A machine-learned model estimated all of the following values to approximate the stated functional; they are not calculations or measurements. Some random noise has been added.

[ML-predicted HSE06] The sequential binding energy (energy with which the preformed neutral cluster holds one further neutral interstitial) for an interstitial Zn atom added to the C4V cluster in silicon is 4.3 eV.
Entry for a complex of one vacancy and one Te and two Sb on adjoining lattice sites in silicon: ML-predicted HSE06 total association energy (energy released when the vacancy and all dopants come together, all species neutral) = 6.12 eV.
The ML-predicted HSE06 functional places the defect-pair binding energy (all species neutral, positive for attraction) for substitutional C on the Si site paired with Pt at an interstitial site at nearest-neighbour distance in silicon at 0.9 eV.
[ML-predicted HSE06] The total cluster binding energy for a vacancy decorated with one P and three As on adjacent substitutional sites in Ge (Fd-3m) (remark: all defects neutral) is about 5.9 eV.
[ML-predicted HSE06] The pair binding energy (neutral charge states, negative if unbound) for Cu substituting for Si next to an interstitial Al atom in SiGe (F-43m) is 2.88 eV.
The ML-predicted HSE06 prediction for the defect-defect binding energy of the 1NN complex of interstitial W with Pt on the Si sublattice in SiGe, ordered as zinc blende (the real alloy is random) (remark: all defects neutral) is 1.26 eV.
The ML-predicted HSE06 result for the trapping energy (energy released when the neutral cluster binds one more neutral interstitial) of N at an interstitial site held at a cluster of three Zn substituted next to a vacancy in silicon is 3.20 eV.
Q: What is the ML-predicted HSE06 total neutral-cluster binding energy for a cluster of one C and three Ga substituted next to a vacancy in silicon? A: 3.9 eV.
Modelling the 1NN complex of a single Cr atom replacing Si with the Ti_Si substitutional defect in silicon (remark: all defects neutral) with ML-predicted HSE06, one finds that the pairwise binding energy is about 1.5 eV.
For a complex of one vacancy and three C and one S on adjoining lattice sites in silicon, we find the ML-predicted HSE06 total binding energy (fully separated minus clustered, neutral charge states throughout) to be about 4.8 eV.
The ML-predicted HSE06 value of the pair binding energy (neutral charge states, negative if unbound) for the Cu interstitial and a single Fe interstitial on neighbouring sites in SiGe, ordered as zinc blende (the real alloy is random) is about 0.49 eV.
Our ML-predicted HSE06 estimate of the interstitial-to-cluster binding energy for Ni at an interstitial site added to the dopant-decorated vacancy Bi2V in germanium (remark: all defects neutral) is 1.7 eV.
The ML-predicted HSE06 number for the total binding energy (neutral cluster relative to all its separate neutral parts, positive if bound) of the vacancy-dopant cluster Ga2B2V in silicon is 3.7 eV.
Estimated neutral-state binding energy for Ni at a site normally held by Si paired with interstitial O at nearest-neighbour distance in Si (ML-predicted HSE06): 0.07 eV.
For reference, the ML-predicted HSE06 total vacancy-dopant binding energy for a monovacancy with three Sb substituted in its first shell in Ge (Fd-3m) (remark: all defects neutral) is about 4.8 eV.
As for the first-neighbour pair formed by a single Mn interstitial and substitutional Au on the Ge site in SiGe, ordered as zinc blende (the real alloy is random) (remark: all defects neutral), the binding energy with ML-predicted HSE06 comes out at about 1.70 eV.
